Machine-learning estimates, not calculations

* ferroelectric orthorhombic HfO2, In-on-Hf substitution paired with substitutional N on the O site at nearest-neighbour distance: estimated HSE06 charge-conserving binding energy for In_Hf(-1) + N_O(+1) → In_Hf–N_O(0) 0.47 eV